Estimated by a model fitted to DFT

Q: What does ML-predicted r2SCAN+rVV10 give for AuSn (10-10) on a BaNb7O9 (001) substrate?
A: The work of separation is 0.94 J/m^2.

Task: estimate the ML-predicted r2SCAN+rVV10 result for P-3m1 Sb2Te(0001) on Cmc21 Ag5SbS4(010) (remark: this method failed a lab check: work of separation).
Answer: work of separation 0.33 J/m^2

Q: What does ML-predicted r2SCAN+rVV10 give for Ti3InN (100) on a NdSe2 (100) substrate (remark: this method failed a lab check: work of separation)?
A: The work of separation is 2.35 J/m^2.

Task: estimate the ML-predicted r2SCAN+rVV10 result for I4/mcm Cr5B3(001) on I-4 Cu2ZnSnS4(100) (remark: this method failed a lab check: work of separation).
Answer: work of separation 3.18 J/m^2

Task: estimate the ML-predicted r2SCAN+rVV10 result for Fm-3m Ag(110) on Immm V3B4(110).
Answer: work of separation 2.5 J/m^2

Task: estimate the ML-predicted r2SCAN+rVV10 result for Zr (0001) bonded to HfO2 (001) (baddeleyite type) (remark: this method failed a lab check: a work of adhesion's change between two substrates).
Answer: work of separation 2.61 J/m^2

Task: estimate the ML-predicted r2SCAN+rVV10 result for Pnma NiGe(001) on P6/mmm LaCu2(0001).
Answer: work of separation 2.78 J/m^2

Q: What does ML-predicted r2SCAN+rVV10 give for CaCrO4 (100) on a MgCl2 (0001) substrate?
A: The work of separation is 0.23 J/m^2.

Q: What does ML-predicted r2SCAN+rVV10 give for P-62m Pt2Ge(11-21) on P42/mnm SnO2(101) (remark: this method failed a lab check: work of separation)?
A: The work of separation is 1.75 J/m^2.

Q: What does ML-predicted r2SCAN+rVV10 give for P-3m1 TiTe2(0001) on R-3c AlF3(01-12) (remark: this method failed a lab check: work of separation)?
A: The work of separation is 0.18 J/m^2.

Task: estimate the ML-predicted r2SCAN+rVV10 result for TiSe (10-10) on a tetragonal MoO2 (100) substrate.
Answer: work of separation 0.88 J/m^2

Q: What does ML-predicted r2SCAN+rVV10 give for Ag (100) on a Pt3Si (11-1) substrate?
A: The work of separation is 2.68 J/m^2.

Task: estimate the ML-predicted r2SCAN+rVV10 result for P63/mcm Zr5Al3C(10-10) on P-3m1 Co2AlSi2(11-20).
Answer: work of separation 3.49 J/m^2

Q: What does ML-predicted r2SCAN+rVV10 give for Pb (111) bonded to Mo-ended A15-structured Mo3Si (001) (remark: this method has passed no lab check, and failed one on pairs that react)?
A: The work of separation is 2.13 J/m^2.

Task: estimate the ML-predicted r2SCAN+rVV10 result for R3m MoS2(0001) on Fm-3m Li2Se(111).
Answer: work of separation 0.27 J/m^2

Q: What does ML-predicted r2SCAN+rVV10 give for R-3c GaF3(01-12) on R-3m MgCN2(01-12)?
A: The work of separation is 0.77 J/m^2.